In(101) coating on BaSO₄(001) / ML-r2SCAN+rVV10 (remark: this method failed a lab check) / work of interfacial separation per unit area: 0.3 J/m^2